# Machine-learning estimates for known or invented materials (not simulated directly)

With ML-r2SCAN, we obtain for a stack with a mixed oxide of niobium (50%) and yttrium (50%) between amorphous SiO2 and amorphous HfO2 (remark: a learned potential made the glass; this method failed a lab check; the HfO2 is largely crystalline) a ΔV_T of -0.198 V.
With ML-r2SCAN, we obtain for amorphous SiO2/HfO2 with an oxide layer of 75% W and 25% Sm (remark: a learned potential made the glass; this method failed a lab check; the HfO2 is largely crystalline) a ΔV_T of -0.257 V.
Calculations on a stack with a mixed oxide of actinium (50%) and thulium (50%) between amorphous SiO2 and amorphous HfO2 at a coverage of 10.9×10¹⁴ cations/cm² with ML-r2SCAN (remark: a learned potential made the glass; this method failed a lab check; the HfO2 is largely crystalline) yield a ΔV_T of -0.433 V.
Calculations on amorphous SiO2/HfO2 with an oxide layer of 75% Zr and 25% Sn with ML-r2SCAN (remark: a learned potential made the glass; this method failed a lab check; the HfO2 is largely crystalline) yield a ΔV_T of -0.140 V.
Calculations on a stack with a mixed oxide of praseodymium (75%) and thorium (25%) between amorphous SiO2 and amorphous HfO2 with ML-r2SCAN (remark: a learned potential made the glass; this method failed a lab check; the HfO2 is largely crystalline) yield a ΔV_T of -0.543 V.
Calculations on a stack with a mixed oxide of silver (75%) and niobium (25%) between amorphous SiO2 and amorphous HfO2 with ML-r2SCAN (remark: a learned potential made the glass; this method failed a lab check; the HfO2 is largely crystalline) yield a ΔV_T of -0.860 V.
With ML-r2SCAN, we obtain for a stack with a mixed oxide of thorium (75%) and samarium (25%) between amorphous SiO2 and amorphous HfO2 (remark: a learned potential made the glass; this method failed a lab check; the HfO2 is largely crystalline) a ΔV_T of -0.405 V.
With ML-r2SCAN, we obtain for an amorphous SiO2/HfO2 stack with a layer of silver oxide at a cation areal density of 10.9×10¹⁴ cm⁻² (remark: a learned potential made the glass; this method failed a lab check; the HfO2 is largely crystalline) a ΔV_T of -0.945 V.
Calculations on a stack with a mixed oxide of terbium (75%) and cerium (25%) between amorphous SiO2 and amorphous HfO2 with ML-r2SCAN (remark: a learned potential made the glass; this method failed a lab check; the HfO2 is largely crystalline) yield a ΔV_T of -0.453 V.
With ML-r2SCAN, we obtain for a stack with a mixed oxide of calcium (50%) and holmium (50%) between amorphous SiO2 and amorphous HfO2 (remark: a learned potential made the glass; this method failed a lab check; the HfO2 is largely crystalline) a ΔV_T of -0.639 V.
With ML-r2SCAN, we obtain for a stack with a mixed oxide of lanthanum (75%) and calcium (25%) between amorphous SiO2 and amorphous HfO2 (remark: a learned potential made the glass; this method failed a lab check; the HfO2 is largely crystalline) a ΔV_T of -0.736 V.
Calculations on a stack with a mixed oxide of gallium (75%) and yttrium (25%) between amorphous SiO2 and amorphous HfO2 with ML-r2SCAN (remark: a learned potential made the glass; this method failed a lab check; the HfO2 is largely crystalline) yield a ΔV_T of -0.034 V.
Calculations on a stack with a mixed oxide of samarium (50%) and ytterbium (50%) between amorphous SiO2 and amorphous HfO2 with ML-r2SCAN (remark: a learned potential made the glass; this method failed a lab check; the HfO2 is largely crystalline) yield a ΔV_T of -0.386 V.
With ML-r2SCAN, we obtain for a stack with a mixed oxide of carbon (75%) and germanium (25%) between amorphous SiO2 and amorphous HfO2 (remark: a learned potential made the glass; this method failed a lab check; the HfO2 is largely crystalline) a ΔV_T of -0.465 V.
With ML-r2SCAN, we obtain for a stack with a mixed oxide of barium (75%) and gadolinium (25%) between amorphous SiO2 and amorphous HfO2 (remark: a learned potential made the glass; this method failed a lab check; the HfO2 is largely crystalline) a ΔV_T of -1.159 V.
Calculations on a stack with a mixed oxide of gadolinium (50%) and vanadium (50%) between amorphous SiO2 and amorphous HfO2 with ML-r2SCAN (remark: a learned potential made the glass; this method failed a lab check; the HfO2 is largely crystalline) yield a ΔV_T of -0.259 V.
With ML-r2SCAN, we obtain for a stack with a mixed oxide of bismuth (75%) and barium (25%) between amorphous SiO2 and amorphous HfO2 (remark: a learned potential made the glass; this method failed a lab check; the HfO2 is largely crystalline) a ΔV_T of -0.994 V.
With ML-r2SCAN, we obtain for a stack with a mixed oxide of samarium (75%) and gadolinium (25%) between amorphous SiO2 and amorphous HfO2 (remark: a learned potential made the glass; this method failed a lab check; the HfO2 is largely crystalline) a ΔV_T of -0.490 V.
Calculations on a stack with a mixed oxide of dysprosium (50%) and vanadium (50%) between amorphous SiO2 and amorphous HfO2 with ML-r2SCAN (remark: a learned potential made the glass; this method failed a lab check; the HfO2 is largely crystalline) yield a ΔV_T of -0.222 V.
With ML-r2SCAN, we obtain for an amorphous SiO2/HfO2 stack with a layer of gallium oxide at a cation areal density of 3.6×10¹⁴ cm⁻² (remark: a learned potential made the glass; this method failed a lab check; the HfO2 is largely crystalline) a ΔV_T of 0.134 V.
Calculations on an amorphous SiO2/HfO2 stack with a layer of thorium oxide with ML-r2SCAN (remark: a learned potential made the glass; this method failed a lab check; the HfO2 is largely crystalline) yield a ΔV_T of -0.413 V.
Calculations on a stack with a mixed oxide of indium (50%) and strontium (50%) between amorphous SiO2 and amorphous HfO2 at a coverage of 10.9×10¹⁴ cations/cm² with ML-r2SCAN (remark: a learned potential made the glass; this method failed a lab check; the HfO2 is largely crystalline) yield a ΔV_T of -0.776 V.
Calculations on a stack with a mixed oxide of bismuth (75%) and boron (25%) between amorphous SiO2 and amorphous HfO2 with ML-r2SCAN (remark: a learned potential made the glass; this method failed a lab check; the HfO2 is largely crystalline) yield a ΔV_T of -0.702 V.
With ML-r2SCAN, we obtain for a stack with a mixed oxide of rubidium (75%) and indium (25%) between amorphous SiO2 and amorphous HfO2 (remark: a learned potential made the glass; this method failed a lab check; the HfO2 is largely crystalline) a ΔV_T of -1.706 V.
With ML-r2SCAN, we obtain for a stack with a mixed oxide of indium (75%) and barium (25%) between amorphous SiO2 and amorphous HfO2 (remark: a learned potential made the glass; this method failed a lab check; the HfO2 is largely crystalline) a ΔV_T of -0.603 V.
With ML-r2SCAN, we obtain for a stack with a mixed oxide of strontium (75%) and gallium (25%) between amorphous SiO2 and amorphous HfO2 (remark: a learned potential made the glass; this method failed a lab check; the HfO2 is largely crystalline) a ΔV_T of -0.889 V.
Calculations on a stack with a mixed oxide of silver (50%) and barium (50%) between amorphous SiO2 and amorphous HfO2 with ML-r2SCAN (remark: a learned potential made the glass; this method failed a lab check; the HfO2 is largely crystalline) yield a ΔV_T of -1.222 V.
Calculations on a stack with a mixed oxide of barium (50%) and molybdenum (50%) between amorphous SiO2 and amorphous HfO2 with ML-r2SCAN (remark: a learned potential made the glass; this method failed a lab check; the HfO2 is largely crystalline) yield a ΔV_T of -0.851 V.
Calculations on a stack with a mixed oxide of europium (75%) and boron (25%) between amorphous SiO2 and amorphous HfO2 with ML-r2SCAN (remark: a learned potential made the glass; this method failed a lab check; the HfO2 is largely crystalline) yield a ΔV_T of -0.380 V.
With ML-r2SCAN, we obtain for a stack with a mixed oxide of tantalum (75%) and yttrium (25%) between amorphous SiO2 and amorphous HfO2 (remark: a learned potential made the glass; this method failed a lab check; the HfO2 is largely crystalline) a ΔV_T of -0.167 V.
Calculations on a stack with a mixed oxide of aluminum (75%) and lithium (25%) between amorphous SiO2 and amorphous HfO2 with ML-r2SCAN (remark: a learned potential made the glass; this method failed a lab check; the HfO2 is largely crystalline) yield a ΔV_T of -0.293 V.